LiAl$_{2}$Zn$_{2}$PbF$_{15}$ (space group C2/c, monoclinic); ML-r2SCAN shifted to the HSE06 gap; estimated onset above band gap 0.37 eV
SiHf6O12 (space group C2/m); ML-r2SCAN+U shifted to the HSE06 gap; estimated onset above band gap 0.13 eV